Estimates from a network trained on simulations for real and hypothetical materials (not first-principles results)

We ran ML-r2SCAN on Sn3Au2Al (C2/m) and found that its formation energy from the elements is -0.1 eV atom⁻¹.
When ScNb3Se6 (P6322) is calculated with ML-r2SCAN, the modulus of rigidity is 54 GPa.
We ran ML-r2SCAN on Na3Li3CePu2S9 (P-1) (absolute temperature 300 K) and found that its isotope-pure lattice thermal conductivity (LTC) is 1.6 W m⁻¹ K⁻¹.
When ScCoFeSi2 (I-4m2) is calculated with ML-r2SCAN, the ħω_p is 4.3 eV.
When Ti2N(101) covered by Zn(0001) is calculated with ML-r2SCAN+rVV10 (remark: this method failed a lab check), the W_sep is 2.6 J/m^2.
When Zr5IrCu4 (P4/mmm) is calculated with ML-r2SCAN, the predicted bandgap is 0.0 eV.
When BeO(11−20) covered by Sr(111) is calculated with ML-r2SCAN+rVV10 (remark: this method failed a lab check), the W_sep is 0.5 J/m^2.
When Co2B(110)/WP2(010) is calculated with ML-r2SCAN+rVV10 (remark: this method failed a lab check), the W_sep is 3.3 J/m^2.
We ran ML-r2SCAN with HSE06's shift on a-Si0.49K0.31P0.13Na0.07Ox (remark: a learned potential made the glass; this method failed a lab check) and found that its predicted band gap energy by the Tauc method is 6.2 eV.
When Sb at the Sn position (SbSn) in Bi3InSn2Se8 (C2/m) is calculated with ML-HSE06 (remark: further charges may be stable), the (+/0) charge transition level above the VBM is 0.7 eV.
We ran ML-r2SCAN on amorphous Hf62Si38 oxynitride with 7% N (remark: a learned potential made the glass) and found that its dielectric constant κ (static) is 12.
When the RuB2/N-terminated diamond(100) interface is calculated with ML-r2SCAN with HSE06 band edges (remark: this method failed a lab check), the Schottky barrier Φn is 3.2 eV.